Learned estimates of DFT results for materials that may not exist

## amorphous SiO2 covered by Re3Mn
ML-r2SCAN meta-GGA results
remark: a learned potential made the glass
unrelaxed work of separation: 1.53 J/m²

## Co(0001)/LaAlO3(10−14) (rhombohedral perovskite type) stack
ML-r2SCAN+rVV10 with HSE06 band edges results
electron barrier: 1.56 eV

## RaMnCuAs2O10 (P-1)
ML-r2SCAN+U results
bulk modulus: 68 GPa

## Fm-3m Pt(100) on P4/nmm LaCuOS(001)
ML-r2SCAN+rVV10 with HSE06 band edges results
remark: this method failed a lab check
electron barrier: 2.09 eV